Surrogate-model predictions

Task: estimate the ML-predicted HSE06 result for the B(C)-Ni(Si) complex in 4H-silicon carbide (P63mc).
Answer: binding energy (positive if bound) for (B(C)-Ni(Si))¹⁻ from B(C)¹⁻ + Ni(Si)⁰ 0.9 eV